# Predictions of a model fitted to DFT for real and hypothetical materials

* NaNi34Zn23GaPd5 (space group Cmmm), (001) surface: ML-RPBE oxygen adsorption energy calculated with the RPBE functional 0.26 eV